Learned estimates of DFT results for real and hypothetical materials (not simulated directly):

monoclinic CeCaSiO4F (100) in C2/c; ML-r2SCAN+rVV10; surface formation energy 0.93 J/m2